Machine-learning estimates, not calculations

compound & theory & remark & ideal work of separation [J/m²] \\
\hline
Tb$_2$O$_2$Te(102) (I4/mmm)/SrNb$_6$O$_{16}$(010) (Amm2) junction & ML-r2SCAN+rVV10 & - & 1.9 \\
I4/mcm Ta5Si3(101) on I4/mcm Nb5Ge3(101) & ML-r2SCAN+rVV10 & - & 5.48 \\
Ni$_2$Ge(100) (Pnma)/BN(110) (F$\bar{4}$3m) junction & ML-r2SCAN+rVV10 & this method failed a lab check: work of separation & 1.33 \\
TiC(100) (Fm$\bar{3}$m)/InGaAs$_2$(112) (P$\bar{4}$m2) [zincblende (110)] junction & ML-r2SCAN+rVV10 & this method failed a lab check: work of separation & 0.79 \\
Cu(100) (Fm$\bar{3}$m)/BiOCl(001) (P4/nmm) junction & ML-r2SCAN+rVV10 & this method failed a lab check: work of separation & 0.5 \\
Al(001)/HfO$_2$(210) (polar orthorhombic hafnia structure) interface & ML-r2SCAN+rVV10 & this method failed a lab check: a work of adhesion's change between two substrates & 1.31 \\
Ag$_3$Sn(021) (Pmmn)/BeSiN$_2$(100) (Pna2$_1$) junction & ML-r2SCAN+rVV10 & this method failed a lab check: work of separation & 1.66 \\
CuScO$_2$(10$\bar{1}$0) (P6$_3$/mmc)/AgInSe$_2$(103) (I$\bar{4}$2d) junction & ML-r2SCAN+rVV10 & - & 0.78 \\
LaN(100) (Fm$\bar{3}$m)/MoS$_2$(0001) (R3m) junction & ML-r2SCAN+rVV10 & - & 0.67 \\
Zn(0001)/Ti-terminated Ti$_5$Si$_3$(0001) (Mn5Si3 type) interface & ML-r2SCAN+rVV10 & this method has passed no lab check, and failed one on pairs that react & 3.01 \\
P63/mcm Zr5Si3(10-11) on Pm-3m CuAu3(110) & ML-r2SCAN+rVV10 & - & 3.6 \\
Pnnm CuSe2(010) on P-3m1 PtS2(0001) & ML-r2SCAN+rVV10 & this method failed a lab check: work of separation & 0.27 \\
Y$_4$C$_5$(010) (Pbam)/RuSb$_2$(010) (Pnnm) junction & ML-r2SCAN+rVV10 & this method failed a lab check: work of separation & 1.7 \\
Ta$_3$Al$_2$C(100) (P4$_1$32)/Fe(100) (Im$\bar{3}$m) junction & ML-r2SCAN+rVV10 & - & 3.91 \\
Pm-3m Cu3Au(111) on P63mc BeO(0001)B & ML-r2SCAN+rVV10 & this method failed a lab check: work of separation & 1.16 \\
ZrB$_2$(10$\bar{1}$1) (P6/mmm)/ZrO$_2$(100) (P4$_2$/nmc) junction & ML-r2SCAN+rVV10 & this method failed a lab check: work of separation & 1.79 \\
LiPb(11$\bar{2}$0) (R$\bar{3}$m)/Zn$_2$PN$_3$(100) (Cmc2$_1$) junction & ML-r2SCAN+rVV10 & this method failed a lab check: work of separation & 0.96 \\
I4/mmm NbGa3(001) on Pm-3m LuMg(111) & ML-r2SCAN+rVV10 & - & 2.51 \\
Mo$_2$C(010) (Pbcn)/Cr(110) (Im$\bar{3}$m) junction & ML-r2SCAN+rVV10 & - & 4.26 \\
Pd$_4$S(100) (P$\bar{4}$2$_1$c)/SrCu$_2$O$_2$(100) (I4$_1$/amd) junction & ML-r2SCAN+rVV10 & this method failed a lab check: work of separation & 2.05 \\
ZrSiS(001) (P4/nmm)/Pd$_{16}$S$_7$(110) (I$\bar{4}$3m) junction & ML-r2SCAN+rVV10 & - & 1.46 \\
Cu(110) (Fm$\bar{3}$m)/Cs$_2$SnCl$_6$(110) (Fm$\bar{3}$m) junction & ML-r2SCAN+rVV10 & this method failed a lab check: work of separation & 0.81 \\
NaCl(110) (Fm$\bar{3}$m)/SrMoO$_4$(001) (I4$_1$/a) junction & ML-r2SCAN+rVV10 & - & 0.46 \\
TiH$_2$(112) (I4/mmm)/SrTe(100) (Fm$\bar{3}$m) junction & ML-r2SCAN+rVV10 & this method failed a lab check: work of separation & 0.91 \\
La$_2$Zr$_2$O$_7$(110) (Fd$\bar{3}$m)/BeSe(110) (F$\bar{4}$3m) junction & ML-r2SCAN+rVV10 & - & 1.02 \\
Fm-3m Cu(110) on Pm-3m ThRh3(100) & ML-r2SCAN+rVV10 & - & 3.75 \\
MoB(001) (I4$_1$/amd)/AlGaN$_2$(010) (Pmc2$_1$) [wurtzite (10-10)] junction & ML-r2SCAN+rVV10 & this method failed a lab check: work of separation & 2.13 \\
KBiS$_2$(11$\bar{2}$0) (R$\bar{3}$m)/MoSe$_2$(0001) (P6$_3$/mmc) junction & ML-r2SCAN+rVV10 & - & 0.32 \\
Be(0001)/K-terminated KMgF$_3$(001) (cubic perovskite type) interface & ML-r2SCAN+rVV10 & this method failed a lab check: a work of adhesion's change between two substrates & 0.27 \\
HoTl(100) (Pm$\bar{3}$m)/Ti$_5$Te$_4$(110) (I4/m) junction & ML-r2SCAN+rVV10 & - & 1.75 \\
Pm-3m CoAl(100) on I-43d Y2C3(110) & ML-r2SCAN+rVV10 & - & 3.55 \\
Ti(10$\bar{1}$1) (P6$_3$/mmc)/Ta$_5$N$_6$(0001) (P6$_3$/mcm) junction & ML-r2SCAN+rVV10 & - & 5.37 \\